{"compound": "single-layer PtSe₂/Td-WTe₂", "method": "ML-r2SCAN+rVV10", "work of adhesion W_adh for rigid separation [J/m^2]": 0.27}
{"compound": "single-layer BiOBr/HfTe₂", "method": "ML-r2SCAN+rVV10", "work of adhesion W_adh for rigid separation [J/m^2]": 0.20}
{"compound": "single-layer GaSe/Nb₂CS₂", "method": "ML-r2SCAN+rVV10", "work of adhesion W_adh for rigid separation [J/m^2]": 0.28}
{"compound": "monolayer ZrSe2 on Rh(111)", "method": "ML-r2SCAN+rVV10", "work of adhesion W_adh for rigid separation [J/m^2]": 1.57}
{"compound": "single-layer SnSe₂/Co(0001)", "method": "ML-r2SCAN+rVV10", "work of adhesion W_adh for rigid separation [J/m^2]": 3.30}
{"compound": "monolayer GaTe on VN(100)", "method": "ML-r2SCAN+rVV10", "work of adhesion W_adh for rigid separation [J/m^2]": 0.40}
{"compound": "single-layer WSSe (Se side down)/Pd(110)", "method": "ML-r2SCAN+rVV10", "work of adhesion W_adh for rigid separation [J/m^2]": 1.34}
{"compound": "single-layer h-BN/ZrN(100)", "method": "ML-r2SCAN+rVV10", "work of adhesion W_adh for rigid separation [J/m^2]": 0.47}
{"compound": "single-layer HfSe₂/VTe₂", "method": "ML-r2SCAN+rVV10", "work of adhesion W_adh for rigid separation [J/m^2]": 0.27}
{"compound": "single-layer MoSi₂N₄/TaN(100)", "method": "ML-r2SCAN+rVV10", "work of adhesion W_adh for rigid separation [J/m^2]": 0.85}
{"compound": "single-layer WS₂/Sb(0001)", "method": "ML-r2SCAN+rVV10", "work of adhesion W_adh for rigid separation [J/m^2]": 0.25}
{"compound": "monolayer MoSi2N4 on NbN(100)", "method": "ML-r2SCAN+rVV10", "work of adhesion W_adh for rigid separation [J/m^2]": 0.66}
{"compound": "single-layer PtTe₂/1T-TaSe₂", "method": "ML-r2SCAN+rVV10", "work of adhesion W_adh for rigid separation [J/m^2]": 0.31}
{"compound": "single-layer PtS₂/Os(0001)", "method": "ML-r2SCAN+rVV10", "work of adhesion W_adh for rigid separation [J/m^2]": 1.91}
{"compound": "single-layer WSSe (Se side down)/ZrSiTe", "method": "ML-r2SCAN+rVV10", "work of adhesion W_adh for rigid separation [J/m^2]": 0.29}
{"compound": "monolayer MoTe2 on graphite", "method": "ML-r2SCAN+rVV10", "work of adhesion W_adh for rigid separation [J/m^2]": 0.33}
{"compound": "monolayer MoSi2N4 on Pt3Sn(111)", "method": "ML-r2SCAN+rVV10", "work of adhesion W_adh for rigid separation [J/m^2]": 0.47}
{"compound": "monolayer BiOBr on IrTe2", "method": "ML-r2SCAN+rVV10", "work of adhesion W_adh for rigid separation [J/m^2]": 0.23}
{"compound": "single-layer ZrNCl/Ti(0001)", "method": "ML-r2SCAN+rVV10", "work of adhesion W_adh for rigid separation [J/m^2]": 1.57}
{"compound": "single-layer MoSe₂/Bi(01-12)", "method": "ML-r2SCAN+rVV10", "work of adhesion W_adh for rigid separation [J/m^2]": 0.36}
{"compound": "single-layer GaSe/Ti₃C₂Cl₂", "method": "ML-r2SCAN+rVV10", "work of adhesion W_adh for rigid separation [J/m^2]": 0.23}
{"compound": "monolayer HfS2 on ZrSiSe", "method": "ML-r2SCAN+rVV10", "work of adhesion W_adh for rigid separation [J/m^2]": 0.25}
{"compound": "single-layer GaSe/NiTe₂", "method": "ML-r2SCAN+rVV10", "work of adhesion W_adh for rigid separation [J/m^2]": 0.26}
{"compound": "monolayer BiOCl on Au(100)", "method": "ML-r2SCAN+rVV10", "work of adhesion W_adh for rigid separation [J/m^2]": 0.40}
{"compound": "single-layer α-In₂Se₃ (octahedral In down)/Al(110)", "method": "ML-r2SCAN+rVV10", "work of adhesion W_adh for rigid separation [J/m^2]": 1.70}
{"compound": "single-layer MoSi₂N₄/TiC(100)", "method": "ML-r2SCAN+rVV10", "work of adhesion W_adh for rigid separation [J/m^2]": 0.39}
{"compound": "single-layer InSe/AuIn₂(111)", "method": "ML-r2SCAN+rVV10", "work of adhesion W_adh for rigid separation [J/m^2]": 0.34}
{"compound": "single-layer PtS₂/TiTe₂", "method": "ML-r2SCAN+rVV10", "work of adhesion W_adh for rigid separation [J/m^2]": 0.27}
{"compound": "single-layer BiOBr/Cu(100)", "method": "ML-r2SCAN+rVV10", "work of adhesion W_adh for rigid separation [J/m^2]": 0.50}
{"compound": "single-layer GeSe/Ni(111)", "method": "ML-r2SCAN+rVV10", "work of adhesion W_adh for rigid separation [J/m^2]": 2.09}
{"compound": "monolayer WSi2N4 on Au(111)", "method": "ML-r2SCAN+rVV10", "work of adhesion W_adh for rigid separation [J/m^2]": 0.49}
{"compound": "single-layer SnO/Sc(10-10)", "method": "ML-r2SCAN+rVV10", "work of adhesion W_adh for rigid separation [J/m^2]": 2.31}